Estimated by a model fitted to DFT

Cmc21 MoP2(010) on P4/mmm CuAu(101) | ML-r2SCAN+rVV10 | W_sep: 1.78 J/m^2